Estimated by a model fitted to DFT

With ML-predicted r2SCAN+rVV10, we obtain for orthorhombic ScGe(001) on fcc Cu(100) a work of separation of 2.5 J/m².

Calculations on P63/mmc NbSe2(0001) on P-3m1 PtTe2(0001) with ML-predicted r2SCAN+rVV10 yield a work of separation of 0.4 J/m².

Calculations on hexagonal La(0001) on tetragonal Ta2Ni(211) with ML-predicted r2SCAN+rVV10 yield a work of separation of 3 J/m².

Calculations on P4/mmm CoPt(001) on P-3m1 Ag2BaS2(10-11) with ML-predicted r2SCAN+rVV10 (remark: this method failed a lab check: work of separation) yield a work of separation of 1.8 J/m².

With ML-predicted r2SCAN+rVV10, we obtain for cubic SrMg(100) on CsCl-type ThTe(110) a work of separation of 1.1 J/m².

Calculations on tetragonal Ba3SiO5(110) on wurtzite-derived Zn2PN3(100) with ML-predicted r2SCAN+rVV10 yield a work of separation of 1.6 J/m².

With ML-predicted r2SCAN+rVV10, we obtain for Fm-3m Ag(100) on Fm-3m LaMg3(100) a work of separation of 2 J/m².

Calculations on orthorhombic RuSb2(110) on tetragonal HfO2(100) with ML-predicted r2SCAN+rVV10 yield a work of separation of 0.7 J/m².

Calculations on fcc Rh(110) on cubic BaS(100) with ML-predicted r2SCAN+rVV10 (remark: this method failed a lab check: work of separation) yield a work of separation of 1.5 J/m².

With ML-predicted r2SCAN+rVV10, we obtain for β-W(100) on A15 Cr3Si(100) a work of separation of 5.3 J/m².

Calculations on Fm-3m RbCl(100) on Fm-3m BaS(100) with ML-predicted r2SCAN+rVV10 yield a work of separation of 0.6 J/m².

Calculations on R-3c PrAlO3(11-20) on P-4m2 InGaSb2(100) [zincblende (110)] with ML-predicted r2SCAN+rVV10 yield a work of separation of 0.8 J/m².